ML estimates for possibly hypothetical materials (not simulated directly).

We ran ML-DFT-r2SCAN on H solute in Cu at 500 K and found that its Gibbs free energy of grain boundary segregation is -0.2 eV.

We ran ML-DFT-r2SCAN on N solute in Ni at 900 K and found that its Gibbs free energy of grain boundary segregation is -0.8 eV.

We ran ML-DFT-r2SCAN on Br in Pt at 800 K and found that its Gibbs free energy of grain boundary segregation is -0.9 eV.

We ran ML-DFT-r2SCAN on Hg solute in Cu at 400 K and found that its Gibbs free energy of grain boundary segregation is -0.6 eV.

We ran ML-DFT-r2SCAN on Ba solute in Ir at 800 K and found that its Gibbs free energy of grain boundary segregation is -2.7 eV.

When Mn solute in Co at 700 K is calculated with ML-DFT-r2SCAN, the Gibbs free energy of grain boundary segregation is -0.2 eV.

When Mg solute in Co at 800 K is calculated with ML-DFT-r2SCAN, the Gibbs free energy of grain boundary segregation is -0.5 eV.

When Cd solute in W at 400 K is calculated with ML-DFT-r2SCAN, the Gibbs free energy of grain boundary segregation is -1.5 eV.